Surrogate-model predictions

We ran ML-estimated hybrid DFT (HSE06) on Mn on Si's site next to interstitial Mn in diamond cubic Si [Fd-3m] and found that its Eb for (Mn_Si–Mnᵢ)[0] formed from Mn_Si[0] + Mnᵢ[0] (positive = bound) is 1.49 eV.
When a complex of an Al substitutional on Si and H in an interstitial position (Al_Si–Hᵢ) in α-quartz silica is calculated with surrogate hybrid DFT (HSE06), the Eb for (Al_Si–Hᵢ)[0] formed from Al_Si[−1] + Hᵢ[+1] (positive = bound) is 1.68 eV.
We ran ML-hybrid DFT (HSE06) on a complex of a Mg substitutional on Si and an O substitutional on Si (Mg_Si–O_Si) in 4H-silicon carbide [P6₃mc, #186] and found that its Eb for (Mg_Si–O_Si)[+2] formed from Mg_Si[0] + O_Si[+2] (positive = bound) is 1.33 eV.
We ran estimated hybrid DFT (HSE06) on F on As's site next to Nb on Ga's site in zinc-blende GaAs [F-43m] and found that its Eb for (F_As–Nb_Ga)[+2] formed from F_As[+2] + Nb_Ga[0] (positive = bound) is 0.81 eV.
When a complex of an Al-on-O antisite and Cr in an interstitial position (Al_O–Crᵢ) in theta-alumina is calculated with ML-hybrid DFT (HSE06), the Eb for EF at midgap (positive = bound) is 1.13 eV.
We ran ML-predicted hybrid DFT (HSE06) on a complex of a Re substitutional on Hf and Cu in an interstitial position (Re_Hf–Cuᵢ) in monoclinic hafnium oxide [P2₁/c, #14] and found that its Eb for (Re_Hf–Cuᵢ)[+4] formed from Re_Hf[+2] + Cuᵢ[+2] (positive = bound) is -0.58 eV.
We ran surrogate hybrid DFT (HSE06) on a complex of an Al substitutional on Hf and a Li substitutional on Hf (Al_Hf–Li_Hf) in ordered Hf₀.₅Zr₀.₅O₂ [Pc, #7] (ordered alloy structure) and found that its Eb for EF at the CBM (positive = bound) is -0.04 eV.
When a complex of an Ag substitutional on Ge and a B substitutional on Ge (Ag_Ge–B_Ge) in argutite (germanium dioxide) is calculated with estimated hybrid DFT (HSE06), the Eb for neutral pair from neutral constituents (positive = bound) is 1.33 eV.
When a complex of a K substitutional on In and K in an interstitial position (K_In–Kᵢ) in zinc-blende indium phosphide is calculated with ML-hybrid DFT (HSE06), the Eb for (K_In–Kᵢ)[0] formed from K_In[−1] + Kᵢ[+1] (positive = bound) is 0.61 eV.
We ran surrogate hybrid DFT (HSE06) on interstitial Fe next to interstitial O in monoclinic ZrO2 [P21/c] and found that its Eb for neutral pair from neutral constituents (positive = bound) is 2.44 eV.